1. rhombohedral KLaO2(10-14) grown on rhombohedral LaCuO2(01-12): ML-r2SCAN+rVV10 (remark: this method failed a lab check) interface separation energy 0.83 J/m^2
2. MAX-phase Zr2InN(0001) grown on sulvanite-type Cu3VSe4(100), lattice match 2: ML-r2SCAN+rVV10 (remark: this method failed a lab check) interface separation energy 2.39 J/m^2
3. fcc Pt(100) grown on rhombohedral MgCN2(11-20), lattice match 3: ML-r2SCAN+rVV10 (remark: this method failed a lab check) interface separation energy 1.16 J/m^2
4. tetragonal CuAlSe2(110) grown on Si3Ga(112) [P-4m2] [diamond structure (110)]: ML-r2SCAN+rVV10 (remark: this method failed a lab check) interface separation energy 1.77 J/m^2